Within ML-r2SCAN and r2SCAN+rVV10, PrCN₂F (space group Cmcm, orthorhombic) is found to have a low-frequency dielectric constant of 12.
Within ML-r2SCAN, crystalline Zr3MoC4 on amorphous Al2O3 (remark: a learned potential made the glass) is found to have an unrelaxed work of adhesion of 1.4 J/m^2.
Pnma Ni2Ge(001) on P21 HfZrO4(10-2) [ferroelectric hafnia (210)] was studied in ML-r2SCAN+rVV10 with HSE06 band edges (remark: this method failed a lab check), where its Schottky barrier to the conduction band equals 2.0 eV.
a Hf₂S(0001)/TiPtGe(110) stack was studied in ML-r2SCAN+rVV10 with HSE06 band edges (remark: this method failed a lab check), where its Schottky barrier to the conduction band equals 0.8 eV.
ZrTe(10-11) on top of ZrSe₃(001) was studied in ML-r2SCAN+rVV10 (remark: this method failed a lab check), where its work of separation equals 2.0 J/m^2.
Ag3Cr3HfO8 (space group R-3m) was studied in ML-r2SCAN+U, where its estimated bandgap equals 2.2 eV.
Within ML-r2SCAN, Lu3Ti3Au2CN (space group P63/mmc) is found to have an estimated bandgap of 0.0 eV.
Within ML-r2SCAN, Gd2Zn2O5 (space group R-3m) is found to have an estimated bandgap of 2.3 eV.